{"formula": "HfMnAg4", "sg": "P4/mmm", "xc": "ML-r2SCAN", "width of the energy range where the principal components of Re ε differ in sign [eV]": 0.00}
{"formula": "AgAu6Al", "sg": "P4/mmm", "xc": "ML-r2SCAN", "elastic constant C11 [GPa]": 166}